Machine-learning estimates for real and hypothetical materials

ML-r²SCAN predicts that Ba5Zn4 (C2/m) has a plasmonic figure of merit −ε′/ε″ at 633 nm of 0.80. ML-HSE06 gives K5TlTcAgBr4Cl7 (P-31c, trigonal) a birefringence magnitude of 0.031. ML-r²SCAN gives GaSnPS4 (I4/mcm, tetragonal) (absolute temperature 300 K) a κph ∥ c of 1.44 W/(m·K). ML-r2SCAN+U gives a (01-12)-oriented surface of barium manganate(V) (R-3m, rhombohedral) an occupied surface-state level above the bulk VBM of 0.356 eV.